Estimated by a model fitted to DFT

Within estimated r2SCAN+rVV10, the BaPd(111)/Ti5Si3(10-10) interface is found to have a work of separation per unit area of 2.21 J/m2.
Within estimated r2SCAN+rVV10, P31c Ge3N4(10-10) on Pbca ZnSb(010) is found to have a work of separation per unit area of 1.65 J/m2.
P63/mmc NiSb(10-10) on C2/m Zn2V2O7(110) was studied in estimated r2SCAN+rVV10 (remark: this method failed a lab check: work of separation), where its work of separation per unit area equals 0.43 J/m2.
the PdCu3(100)/LaMg3(100) interface was studied in estimated r2SCAN+rVV10, where its work of separation per unit area equals 2.87 J/m2.